Machine-learning estimates, not calculations

{"formula": "calcium difluoride", "sg": "#225", "case": "Y–Nb defect pair (Y(Ca)–Nb(Ca))", "xc": "surrogate HSE", "remark": "shallow levels aren't counted", "E(0/1+) - E_VBM [eV]": 8.01}
{"formula": "wurtzite GaN", "sg": "P63mc", "case": "interstitial Cl next to interstitial O", "xc": "ML-predicted HSE", "remark": "shallow levels aren't counted", "E(1-/1+) - E_VBM [eV]": 2.12}
{"formula": "α-aluminum(III) oxide", "case": "F–Be defect pair (F(O)–Be(Al))", "xc": "ML-estimated HSE", "remark": "shallow levels aren't counted", "E(0/1+) - E_VBM [eV]": 0.64}
{"formula": "monoclinic gallium sesquioxide", "case": "I–Ba defect pair (I(O)–Ba(Ga))", "xc": "surrogate HSE", "binding energy for (Ba(Ga)-I(O))^{••} formed from Ba(Ga)^{•} + I(O)^{•} (isolated defects minus complex) [eV]": 1.26}
{"formula": "polar orthorhombic hafnium(IV) oxide", "sg": "#29", "case": "Ta–Se defect pair (Ta(Hf)–Se(O))", "xc": "ML-predicted HSE", "binding energy for (Se(O)-Ta(Hf))′′ formed from Se(O)^{×} + Ta(Hf)′′ (isolated defects minus complex) [eV]": 1.04}
{"formula": "2H-aluminium nitride", "case": "Ti–La defect pair (Ti(Al)–La(Al))", "xc": "ML-HSE", "remark": "shallow levels aren't counted", "E_CBM - E(1+/2+) [eV]": 5.51}
{"formula": "periclase (magnesium monoxide)", "case": "Cr–N defect pair (Cr(i)–N(O))", "xc": "ML-HSE", "binding energy for E_F = E_v + E_g/2 (isolated defects minus complex) [eV]": 1.87}
{"formula": "carborundum", "sg": "#216", "case": "migration of the Sn interstitial, 3C, 1+ charge state", "xc": "surrogate r²SCAN", "migration barrier [eV]": 3.2}